Surrogate-model predictions.

## La12Ga9Ni2Rh4 [P2/m, no. 10]
ML-r²SCAN results
interband imaginary permittivity ε″ at 1.25 eV: 31

## ScNiGa4 [Cmcm, no. 63]
ML-r²SCAN results
interband imaginary permittivity ε″ at 1.25 eV: 36

## PrFe2W2 [I4/mmm, no. 139]
ML-r²SCAN results
interband imaginary permittivity ε″ at 1.25 eV: 31

## Mg2RuNiAl4 [Amm2, no. 38]
ML-r²SCAN results
interband imaginary permittivity ε″ at 1.25 eV: 26

## NiGa6Fe [P4/mmm, no. 123]
ML-r²SCAN results
interband imaginary permittivity ε″ at 1.25 eV: 36

## Mn3CrTe4Mo2S8 [Pm-3m, no. 221]
ML-r²SCAN results
interband imaginary permittivity ε″ at 1.25 eV: 7

## YbPd [Pm-3m, no. 221]
ML-r²SCAN results
interband imaginary permittivity ε″ at 1.25 eV: 29

## W6MnGa2 [P-62m, no. 189]
ML-r²SCAN results
interband imaginary permittivity ε″ at 1.25 eV: 35

## TiAl3In3Te [P6_3/mmc, no. 194]
ML-r²SCAN results
interband imaginary permittivity ε″ at 1.25 eV: 46

## In3SnN [Pm-3m, no. 221]
ML-r²SCAN results
interband imaginary permittivity ε″ at 1.25 eV: 41

## YOsGe [P-62m, no. 189]
ML-r²SCAN results
interband imaginary permittivity ε″ at 1.25 eV: 21

## Ti4NbTl9Pd16 [P4mm, no. 99]
ML-r²SCAN results
interband imaginary permittivity ε″ at 1.25 eV: 37

## Mg3V3Cr8Pd4 [P4/mmm, no. 123]
ML-r²SCAN results
interband imaginary permittivity ε″ at 1.25 eV: 30

## Ca2Au3Sn2 [R-3m, no. 166]
ML-r²SCAN results
interband imaginary permittivity ε″ at 1.25 eV: 31

## LaSi5 [P6/mmm, no. 191]
ML-r²SCAN results
interband imaginary permittivity ε″ at 1.25 eV: 35

## Zr8CS2 [C2/m, no. 12]
ML-r²SCAN results
interband imaginary permittivity ε″ at 1.25 eV: 31

## YZrPd2 [P21/m]
ML-r²SCAN results
interband imaginary permittivity ε″ at 1.25 eV: 27

## RhZn3As3 [P6_3/mmc, no. 194]
ML-r²SCAN results
interband imaginary permittivity ε″ at 1.25 eV: 19

## FeRh2Ge4 [C2/m, no. 12]
ML-r²SCAN results
interband imaginary permittivity ε″ at 1.25 eV: 25

## Sr2Ca3Ag4 [P2_1/c, no. 14]
ML-r²SCAN results
interband imaginary permittivity ε″ at 1.25 eV: 22

## CaTiIrCu [F-43m, no. 216]
ML-r²SCAN results
interband imaginary permittivity ε″ at 1.25 eV: 24

## NbNi3Al2 [P4/mmm]
ML-r²SCAN results
interband imaginary permittivity ε″ at 1.25 eV: 13

## TiNb4Al2Ga3 [Im-3m, no. 229]
ML-r²SCAN results
interband imaginary permittivity ε″ at 1.25 eV: 29

## YAu2InGa [P4/nmm]
ML-r²SCAN results
interband imaginary permittivity ε″ at 1.25 eV: 19